Rough figures, taken from calculations and perturbed at random

- bixbyite In2O3, N_O-Zn_In pair: approximate HSE06 binding energy (positive if they attract) (N_O(+2) + Zn_In(-1) → N_O–Zn_In(+1)) 1.54 eV
- ZnSe (F-43m), interstitial N atom in the +1 charge state, zinc-blende, unpaired electrons: 2: approximate r2SCAN (remark: If the spin changes on the way, to 0 unpaired electrons, the barrier in r2SCAN could be as low as 0.99 eV; If the spin changes on the way, to 0 unpaired electrons, the barrier in HSE06 could be as low as 1.06 eV; In r2SCAN, in the smaller cell, this record's own spin lies at only 0.99 eV at the highest saddle of the path with 0 unpaired electrons) diffusion barrier (in all three dimensions) 1.77 eV